Learned estimates of DFT results for materials that may not exist (not first-principles results)

Calculations on monoclinic CaNbWO₆ (Pc) with ML-r2SCAN+U yield a speed of sound (longitudinal) of 6.50 km/s.
Calculations on a Ca antisite on the In site (CaIn) in monoclinic Ca₃In₂P₄ (C2/c) (under the most favorable growth conditions for the defect) with ML-r2SCAN+rVV10 with HSE06 band edges (remark: further charges may be stable) yield a formation energy at the VBM for charge state -1 of 1.76 eV.
With ML-DFT (r2SCAN), we obtain for orthorhombic Gd₂HfSiO₇ (Cmcm) a vibrational Helmholtz energy A_vib at 50 K of 70.7 meV per atom.
Calculations on orthorhombic ZrFe₅Ge (Pmma) with ML-DFT (r2SCAN) yield a L* (CIELAB colour) of 79.3.
With ML-r2SCAN shifted to the HSE06 gap, we obtain for Na2CuF4 (P21/c) an Abbe value of 80.
Calculations on Mn2CrVO7 (Cm) with ML-r2SCAN+U yield an elastic modulus c11 of 242 GPa.
Calculations on monoclinic Zn₂W₃O₈ (C2/c) with ML-DFT (r2SCAN) yield a highest LO frequency of the IR-active modes of 791 1/cm.
With ML-DFT (r2SCAN), we obtain for GaZr4S8 (R-3m) a reflectivity at the dip of 23.3 %.
Calculations on orthorhombic FeZnAl (Pnma) with ML-DFT (r2SCAN) yield an imaginary part of the interband dielectric function at 1.25 eV of 31.7.
Calculations on rhombohedral In₃Al₂N₅ (R3m) (300 K) with ML-DFT (r2SCAN) yield a κ_L of 49 W m⁻¹ K⁻¹.
Calculations on monoclinic TlYCu₂F₈ (P2₁/m) with ML-r2SCAN shifted to the HSE06 gap yield an optical absorption edge at 10 μm⁻¹ (direct transitions only) of 4.63 eV.
Calculations on an Al dopant on a Sn site (AlSn) in tetragonal TiSn₂O₄ (P4₂/mbc) (under the most favorable growth conditions for the defect) with ML-r2SCAN with HSE06 band edges (remark: further charges may be stable) yield a formation energy at the VBM for charge state 0 of 1.90 eV.
With ML-DFT (r2SCAN), we obtain for orthorhombic BaMgZnO₃ (Cmcm) a DOS effective mass m_d* of the conduction band of 0.36 m₀.
With ML-r2SCAN+U, we obtain for a (010)-oriented triclinic Zr₂Ti₆Fe₂O₁₇ surface (P1̄) a filled surface-state level above E_v of 0.191 eV.
Calculations on orthorhombic Mn₅Fe₆Ir (Immm) with ML-DFT (r2SCAN) yield a total density of states (TDOS) at E_F of 0.65 per eV per atom.
With ML-r2SCAN with HSE06 band edges, we obtain for Si (111) with an YB₂ overlayer (remark: this method failed a lab check) a hole injection barrier of 0.68 eV.
With ML-r2SCAN with HSE06's shift, we obtain for amorphous Si₀.₈₇Ba₀.₁₃O₁.₈₇ (remark: a learned potential made the glass; this method failed a lab check) an index of refraction (n) for 633 nm light of 1.520.
Calculations on cubic Sc₆Ir₇Ga₁₆ (Fm3̄m) with ML-DFT (r2SCAN) (remark: probably metallic, and in good metals electrons carry most of the heat) yield a theoretical minimum κ_L of 0.803 W m⁻¹ K⁻¹.
Calculations on RbNa2BN2 (I4/mmm) with ML-DFT (r2SCAN) yield a m_h* along c of 2.53 m₀.
Calculations on Sn(SCI)F (Pnma) with ML-r2SCAN+rVV10 shifted to the HSE06 gap yield an optical absorption edge at 1 μm⁻¹ (direct transitions only) of 3.19 eV.
With ML-r2SCAN+rVV10 shifted to the HSE06 gap, we obtain for tetragonal AgAlTe₂ (P4̄m2) a real part of the refractive index at 589 nm with the electric field perpendicular to c of 3.01.
With ML-r2SCANh, we obtain for tetragonal Ti₁₅HfO₃₂ (P4̄m2) a mass per unit volume of 4.28 g/cm3.
With ML-r2SCAN+rVV10, we obtain for CsCdScCl6 (P312) an energy separation between the two lowest conduction bands of 0.02 eV.
Calculations on Pd7SiP2 (I4/mmm) with ML-DFT (r2SCAN) yield a mean imaginary part of the interband dielectric function from 800 to 2500 nm of 35.4.
Calculations on orthorhombic SrYO(FeO₃) (Pnma) (300 K) with ML-DFT (r2SCAN) yield a median τ of heat-carrying phonons of 9.5 ps.
With ML-r2SCAN+rVV10 shifted to the HSE06 gap, we obtain for KSrYF6 (P-31c) a long-wavelength Δn of 0.0224.
With ML-DFT (r2SCAN), we obtain for CsLaMgTe3 (C2) a DOS effective mass m_d* of the conduction band of 1.31 m₀.
Calculations on rhombohedral KNbB₂S₆ (R3̄) with ML-r2SCAN shifted to the HSE06 gap yield a refractive index along the c axis at 589 nm of 2.73.
With ML-hybrid DFT (HSE06), we obtain for Ga on Al's site in Al4SnO7 (Pmn21) (remark: further charges may be stable) a donor ionization energy (+1/0) of 4.37 eV.
With ML-r2SCAN+rVV10, we obtain for a film of cubic Na (110) on rhombohedral Mo₃Te₄ (101̄1) a shortest interatomic distance across the interface of 2.91 Å.
Calculations on C13H13BrO3S (P-1) with ML-hybrid DFT (HSE06) yield an estimated direct gap E_g^dir of 4.36 eV.
With ML-DFT (r2SCAN), we obtain for triclinic Zr₃Mn₁₁N₁₂ (P1̄) a Fermi-level spin polarization magnitude of 0.3 %.